Estimated by a model fitted to DFT

Calculations on Pm-3m VTc(110) on Cm B4C(010) with ML-r2SCAN+rVV10 (remark: this method failed a lab check: work of separation) yield an ideal work of separation of 4.59 J m⁻².
With ML-r2SCAN+rVV10, we obtain for Pt(100) (Fm-3m) deposited on TiSi(001) (Pnma) an ideal work of separation of 4.88 J m⁻².
Calculations on ZrAl3(101) (I4/mmm) deposited on TaAs(101) (I4_1md) with ML-r2SCAN+rVV10 yield an ideal work of separation of 2.94 J m⁻².
With ML-r2SCAN+rVV10, we obtain for Cu(110) (Fm-3m) deposited on As2Se3(010) (P2_1/c) (remark: this method failed a lab check: work of separation) an ideal work of separation of 1.13 J m⁻².